# Neural-network predictions for known or invented materials (not calculations)

ML-HSE run on CsY2AsS2(10-18) surface (P-3m1, trigonal), from the bulk band edges finished: VBM depth below vacuum = 3.88 eV
ML-r²SCAN+rVV10 run on Ni2HfZrS6 (R3) finished: mh* = 1.39 m₀
ML-r²SCAN run on YAuZn3 (P2_1/m, monoclinic) finished: modulus of elasticity in shear = 27.3 GPa
ML-r²SCAN+rVV10 run on Cs8Li7AgSe32(111) surface (Fd-3m, cubic) finished: surface energy σ = 0.26 J/m2
ML-HSE run on Bi4As2S3 (C2/m, monoclinic) finished: predicted VBM–CBM gap = 0.18 eV
ML-r²SCAN run on CdVO3Cl (Pnma) finished: electron effective mass m* = 7.4 m₀
ML-r²SCAN with HSE06 band edges run on LaPt5 on Cd2SeTe(110) (remark: this method failed a lab check) finished: n-SBH = -0.14 eV
ML-HSE06+SOC run on In0.125Ga0.875As0.25Sb0.75/In0.5Al0.5As0.5Sb0.5 heterojunction, (001) orientation, at the in-plane lattice constant of Zn0.5Cd0.5Se (remark: this method failed a lab check) finished: valence-band edge of In0.125Ga0.875As0.25Sb0.75 above that of In0.5Al0.5As0.5Sb0.5 = 0.39 eV